- tetragonal Cs4W3O10 [I4/mmm]: ML-r2SCAN meta-GGA (remark: without LO-TO splitting) highest Γ-point phonon frequency 772 cm-1
- triclinic SrCaZnO3 [P-1]: ML-r2SCAN meta-GGA hole effective mass 3.10 m₀
- hexagonal Ba2La3Si7 [P-62m]: ML-r2SCAN meta-GGA shear modulus μ 37.3 GPa
- K impurity in Mo at T = 800 K: ML-r2SCAN meta-GGA GB segregation free energy -2.25 eV
- La impurity in Mo at T = 700 K: ML-r2SCAN meta-GGA GB segregation free energy -2.15 eV
- In0.3125Ga0.6875As0.0625Sb0.9375/In0.625Ga0.375As0.625Sb0.375 heterostructure grown on GaSb(001): ML-HSE06+SOC (remark: this method failed a lab check) conduction-band offset (In0.625Ga0.375As0.625Sb0.375 minus In0.3125Ga0.6875As0.0625Sb0.9375) -0.48 eV
- La0.8Al0.2O1.5 in contact with 4H-SiC: ML-r2SCAN with hybrid band edges (remark: a learned potential made the glass; this method failed a lab check) electron barrier height 0.51 eV
- R-3c LaAlO3(01-12) on R-3m Bi2Te3(0001): ML-r2SCAN+rVV10 with HSE06 band edges valence-band offset (LaAlO3 minus Bi2Te3) -1.24 eV
- orthorhombic AlV2 (010) surface [Pma2]: ML-r2SCAN+rVV10 specific surface energy 2.39 J m-2
- hexagonal Sc6FeS2 (10-11) surface [P-62m]: ML-r2SCAN+rVV10 WF 3.17 eV
- monoclinic Si(NH3)2F4 [P21/c]: ML-r2SCAN+rVV10 shear modulus μ 10.9 GPa
- HgCdTe2(001) [P-4m2] [zincblende (100)] on top of Pm(0001) [P63/mmc]: ML-r2SCAN+rVV10 (remark: this method failed a lab check) ideal work of separation (W_sep) 2.08 J m-2
- tetragonal SrBe2N2 [I4/mcm], O_N: ML-HSE06 hybrid DFT (remark: further charges may be stable) trap level Et − Ev (+1/0) 3.11 eV
- glassy Si0.51Y0.49O1.068N0.458: ML-r2SCAN meta-GGA (remark: a learned potential made the glass) εs 13.0
- RuBi2CaO6 [R3m], substitutional Dy on the Ru site: ML-r2SCAN with HSE06 band edges (remark: further charges may be stable; 4f levels left out) acceptor ionization energy (0/−1) 0.57 eV
- monoclinic CoUO4·Ag2O [C2/c]: ML-HSE06 hybrid DFT ε∞ 4.89
- orthorhombic Na4AlNH4 [Imm2]: ML-r2SCAN meta-GGA ε∞ 3.05
- CdTiN2 [Pna21]: ML-r2SCAN meta-GGA ε∞ 7.36
- tetragonal Zr2CuAs3 [P-4m2]: ML-DFT (PBEsol) B0 122 GPa
- monoclinic Sc4Mg3Ge2 (10-1) surface [P2/m]: ML-r2SCAN meta-GGA WF 3.43 eV
- hexagonal NdSr3Ta4O12 (10-11) surface [P-6m2]: ML-r2SCAN meta-GGA specific surface energy 1.18 J m-2
- rhombohedral RbBO2 [R-3c]: ML-r2SCAN meta-GGA static dielectric constant ε0 5.78
- Sr2PtSn [P4/mmm]: ML-HSE06 hybrid DFT predicted Eg 0.00 eV
- triclinic Y7Zr8OsN16 [P-1], V_Y^0, Y-rich limit: ML-DFT (PBEsol) formation energy 3.54 eV
- LiCl(100) [Fm-3m] on top of MgF2(101) [P42/mnm], coincidence cell 2: ML-r2SCAN+rVV10 (remark: this method failed a lab check) ideal work of separation (W_sep) 0.46 J m-2
- orthorhombic Sr2Hf2O5 (010) surface [Pbam]: ML-r2SCAN meta-GGA WF 2.73 eV
- LaAuO2 [R-3m], (01-12) surface: ML-r2SCAN meta-GGA ionization energy 4.82 eV
- monoclinic Mg2V2FeGeO8 [C2]: ML-r2SCAN+U+rVV10 B0 178 GPa
- hexagonal CsSmTe2 [P63/mmc]: ML-r2SCAN meta-GGA r2SCAN high-frequency relative permittivity 5.90
- tetragonal BeCo4Ga5 (100) surface [P4/mmm]: ML-r2SCAN meta-GGA WF 4.33 eV
- amorphous Zr36Te64: ML-r2SCAN+rVV10 (remark: a learned potential made the glass) gravimetric density 5.68 g/cm3
- orthorhombic La2Lu2Al8Te2Ir (100) surface [Fmm2]: ML-r2SCAN+rVV10 WF 3.88 eV